Sn2AlGa6 (space group I4/mmm, no. 139) | ML-r²SCAN | shear modulus 14.5 GPa
phosphorene monolayer/NiAl(110) | ML-r2SCAN+rVV10 | unrelaxed work of separation 1.47 J/m²
BaPdF6 (barium hexafluoropalladate(IV)) (space group R-3, no. 148), calculated at 300 K | ML-r²SCAN | isotopically pure lattice thermal conductivity 2.16 W/(m K)
(HI)(I2) (space group P21/c) | ML-r2SCAN+rVV10 | hole mass 1.45 m_e
LiAlSe2 (space group Cc), Sn on Al's site | ML-HSE06 (remark: further charges may be stable) | transition level above valence band (0/-1) 2.51 eV
Zr2ScZnAg5Ru3 (space group Cm, no. 8) | ML-r²SCAN | shear modulus 46.7 GPa
amorphous Cu60Al40 oxynitride with 30% N | ML-r2SCAN with HSE06's shift (remark: a learned potential made the glass; this method failed a lab check) | predicted Tauc gap 3.20 eV
glassy Si28As25Te33Se14 (at.%) | an ML model of a learned potential | density 4.15 g/cm³
Hf3TaZnSi (space group C2), (11-2) surface | ML-r²SCAN | surface energy 2.22 J/m²
TaPd2Cu6 (space group P-6m2, no. 187) | ML-r²SCAN | predicted band gap 0.00 eV
SrTe3O8 (space group P4_2/m, no. 84), carbon replacing oxygen (CO) | ML-r2SCAN with HSE06 band edges (remark: further charges may be stable) | transition level above valence band (0/-1) 2.40 eV
ZrAg4 (space group I4/m), (110) surface | ML-r²SCAN | work function 4.31 eV
HgNi2Ga4S9 (space group P3m1, no. 156) | ML-r2SCAN+rVV10 | energy of formation -0.63 eV per atom
NaCoCr2O8 (space group P-3, no. 147) | ML-r²SCAN | mean electron mass 3.9 electron masses
GaP (gallium monophosphide) (space group P6_3mc, no. 186), manganese replacing gallium (MnGa) | ML-r2SCAN with HSE06 band edges (remark: further charges may be stable) | transition level above valence band (0/-1) 0.39 eV
Be2ZnTe3 (space group Cc, no. 9), tellurium-on-zinc antisite (TeZn), optimal growth conditions for forming the defect | ML-r2SCAN+rVV10 with HSE06 band edges (remark: further charges may be stable) | formation energy with Fermi level in mid gap 2.61 eV
ZrS2 monolayer/VS2 | ML-r2SCAN+rVV10 with HSE06 band edges (remark: this method failed a lab check) | electron barrier 0.59 eV
Re2Ga (001) (space group I4/mmm, no. 139) | ML-r²SCAN | work function 4.14 eV
Rb2BiSbSe4 (space group P-4m2, no. 115) | ML-r²SCAN | electronic permittivity 8.5
YMg2NbN4 (space group Pmn21) | ML-r²SCAN | hole mass 2.18 m_e
C8H8Cu2Ge8 (space group P2_1/c, no. 14), silicon replacing germanium (SiGe) | ML-HSE06 (remark: further charges may be stable) | transition level above valence band (+1/0) 0.01 eV
HfN2 (hafnium dinitride) (space group Cmcm, no. 63) | ML-r²SCAN | bulk modulus 225 GPa
Hf2C (space group I4/mmm), (100) surface | ML-r²SCAN | surface energy 2.00 J/m²
Na2PaSe3 (space group C2, no. 5) | ML-r2SCAN+rVV10 | hole mass 26.3 m_e